These calculated values have been blurred a little, so none is exact

| compound | symmetry | case | functional | remark | result |
|---|---|---|---|---|---|
| Al2O3 | C2/m | interstitial Ge diffusion, θ-phase, charge 0 | approximate HSE06 | - | kinetic barrier to long-range diffusion (along [0 1 0]) 0.25 eV |
| monoclinic ZrO2 | - | F_O-V_Zr pair | approximate HSE06 | the host may rearrange around F_O–v_Zr(0); F_O–v_Zr can rearrange into a lower defect | transition level above valence band (0/-3) 1.99 eV |
| diamond-cubic Ge | - | substitutional P on the Ge sublattice paired with Sb replacing a Ge atom | approximate HSE06 | - | depth of the +2/0 level below the CBM 0.85 eV |
| silicon | - | B on Si's site next to Ga on Si's site | approximate HSE06 | - | location of ε(0/-1) above the valence band edge 0.11 eV |
| wurtzite BeO | P63mc | B substituting for Be and one Li atom in place of a host Be atom on neighbouring sites | approximate HSE06 | some electrons of B_Be–Li_Be(-4) may be the host's own; B_Be–Li_Be(-4) may not be converged | -2/-4 level, VBM-referenced 8.58 eV |
| rhombohedral LaAlO3 | - | mobile interstitial Mo in charge state +2, unpaired electrons: 4 | approximate r2SCAN | If the spin changes on the way, to 2 unpaired electrons, the barrier in r2SCAN could be as low as 0.89 eV; If the spin changes on the way, to 2 unpaired electrons, the barrier in HSE06 could be as low as 0.89 eV; If the spin changes on the way, to 0 unpaired electrons, the barrier in r2SCAN in the smaller cell could be as low as 1.03 eV; In r2SCAN, in the smaller cell, this record's own spin lies at only 1.24 eV at the highest saddle of the path with 0 unpaired electrons | long-range migration barrier (in all three dimensions) 1.91 eV |
| zinc-blende AlAs | - | -3 state of Ga_Al + V_Al complex | approximate r2SCAN | - | long-range migration barrier (in all three dimensions) 2.25 eV |
| monoclinic HfO2 | - | Nb atom occupying a Hf site paired with Sr on the Hf site | approximate HSE06 | the host may rearrange around Nb_Hf–Sr_Hf(+1) | thermodynamic +1/-1 level above the valence band 1.03 eV |
| 4H-SiC | P63mc | nearest-neighbor pair of a hydrogen atom at an interstitial site and a vacancy on the silicon site | approximate HSE06 | v_Si–H_i can rearrange into a lower defect; v_Si can rearrange into a lower defect | fixed-charge binding energy (q = -2) 3.73 eV |
| alpha-GaN | - | Ca_Ga-Fe_Ga complex | approximate HSE06 | - | binding energy for E_F pinned at the valence band's top 0.22 eV |
| 2H-MoS2 | - | F at a S site paired with interstitial H | approximate HSE06 | - | complex binding energy with E_F at the valence band's top 0.16 eV |
| rock-salt MgO | - | F at a site normally held by O with a single H interstitial as its nearest neighbour | approximate HSE06 | - | +2/0 ionization level above the VBM 3.24 eV |
| Cu2O | Pn-3m | Cl_O-Cl_O pair | approximate HSE06 | - | CBM-referenced depth of ε(+2/+1) 1.44 eV |
| β-Ga2O3 | - | indium atom occupying a gallium site beside a carbon atom occupying an oxygen site | approximate HSE06 | - | pair binding energy (C_O(-1) + In_Ga(0) → C_O–In_Ga(-1)) 0.1 eV |
| alpha-quartz SiO2 | - | single Al atom replacing Si with substitutional S on the O site as its nearest neighbour | approximate HSE06 | - | transition level above valence band (+2/+1) 1.19 eV |
| cubic diamond (C) | - | complex of an Al atom occupying a C site and Be replacing a C atom | approximate HSE06 | - | energy gain upon Al_C(0) + Be_C(+1) → Al_C–Be_C(+1) 5.59 eV |